Estimates from a network trained on simulations for materials that may not exist (not calculations)

Q: What does ML-r2SCAN and r2SCAN+rVV10 give for Mg2Sc3AlS8 (space group R-3m, #166)?
A: The static εr is 12.8.